PdIn/ZnO(0001̄) stack by ML-DFT-r2SCAN -> interfacial energy 1.12 J/m^2
HfAl₃/Ga₂AsP(001) stack by ML-DFT-r2SCAN -> interfacial energy 0.87 J/m^2
HfB₂/α-Ga₂O₃(0001) stack by ML-DFT-r2SCAN -> interfacial energy -2.09 J/m^2
Hf₅Ga₃/c-BN(001) stack by ML-DFT-r2SCAN -> interfacial energy 3.00 J/m^2
Ti₂Pd₃/c-BN(001) stack by ML-DFT-r2SCAN -> interfacial energy 2.93 J/m^2
TaMoN/InP(110) stack by ML-DFT-r2SCAN -> interfacial energy 0.54 J/m^2
Zr/β-Ga₂O₃(2̄01) stack by ML-DFT-r2SCAN -> interfacial energy -5.59 J/m^2
Ta2Ni on β-Ga2O3(100) by ML-DFT-r2SCAN -> interfacial energy -0.66 J/m^2